Estimates from a network trained on simulations for known or invented materials (not calculations):

Calculations on Ba₂Gd₂ScCuTeS₆ [Cmcm] with ML-r2SCAN+rVV10 yield an electron effective mass of 0.69 m0.
With ML-DFT-r2SCAN, we obtain for Bi₂Ge₃O₉ [P6₃/m] an electron effective mass of 0.80 m0.
Calculations on Ba2CoTeO6 [Fm-3m] with ML-r2SCAN+U yield an electron effective mass of 0.38 m0.
Calculations on ZnIn₂P₂Br₂ [Pmn2₁] with ML-r2SCAN, without spin-orbit coupling yield an electron effective mass of 0.195 m0.
With ML-DFT-r2SCAN, we obtain for Dy₂SnHg₄Ge₂S₁₀ [P6₃/m] an electron effective mass of 0.38 m0.
With ML-r2SCAN+U, we obtain for KNi₂(MoO₄)₂(OH)·H₂O [Cm] an electron effective mass of 8.3 m0.
With ML-DFT-r2SCAN, we obtain for Ba₈Al₆S₁₇ (barium aluminum sulfide) [C2/m] an electron effective mass of 1.66 m0.
Calculations on Ga3As2H12I3N7Cl19 [P-1] with ML-r2SCAN+rVV10 yield an electron effective mass of 5.8 m0.
With ML-r2SCAN+rVV10, we obtain for LiSrScMoO₆ [I4̄m2] an electron effective mass of 0.86 m0.
With ML-DFT-r2SCAN, we obtain for K₄SnP₂F₁₄ [P1̄] an electron effective mass of 3.3 m0.
Calculations on (C8H6O4)(C4H4Br2) [P-1] with ML-r2SCAN+rVV10 yield an electron effective mass of 4.2 m0.
With ML-r2SCAN+U+rVV10, we obtain for MnNbCl₆ (manganese niobium chloride) [P3̄1c] an electron effective mass of 6.7 m0.